Rough figures, taken from calculations and perturbed at random.

Applied to a Σ7(123) grain boundary in Mo with S at interstitial site 1, C at interstitial site 3 and substitutional S at the tight site, approximate DFT-r2SCAN gives the segregation energy per defect as -1.79 eV.
Within approximate DFT-HSE06, the binding energy (positive if they attract) (between neutral defects) for the Al_Hf–W_Hf pair in HfZrO4 (Pc, an ordered alloy) comes to about 2.93 eV.
Result for Au migration by the interstitial mechanism in ZnTe (F-43m, zinc-blende, charge +1) (remark: The lowest form's or the saddle's largest moves, in the smaller cell and then in HSE06, add up to over 0.8 Å, so HSE06's value is less sure), approximate DFT-r2SCAN level, migration barrier (in all three dimensions): 0.03 eV.
The approximate DFT-r2SCAN energy relative to the main interface site (in place of Ga, in the second atomic layer of In0.25Ga0.75N) for Cd substituting for Ga or In at the In0.25Ga0.75N/GaN(0001) interface (2.85×10¹⁴ per cm²) (remark: a nearly equal site gives another shift) is about 0.23 eV.
Applied to the La_Al–O_i pair in α-Al2O3, approximate DFT-r2SCAN gives the transition level above valence band (0/-2) as 3.91 eV.
In the approximate DFT-r2SCAN description of the interface between crystalline NbTaC2 and ZrO2 (remark: a learned potential made the glass), the unrelaxed work of separation is 2.1 J/m².
With exchange and correlation described by approximate DFT-r2SCAN, the binding energy (positive if they attract) (Mn_Ga(+1) + Li_i(+1) → Mn_Ga–Li_i(+2)) for Mn on Ga's site next to interstitial Li in wurtzite GaN (P63mc) is about -0.48 eV.
Within the approximate DFT-HSE06 approximation, the binding energy (positive if they attract) (between neutral defects) for the Ge_C–Si_C pair in C (Fd-3m) takes the value -2.9 eV.
We consider Fm-3m Rh2P(111) on P-3m1 MgBe2N2(0001) (remark: this method failed a lab check: a barrier's change between two metals on one substrate), for which the approximate r2SCAN+rVV10 with HSE06 band edges electron barrier is 4.2 eV.
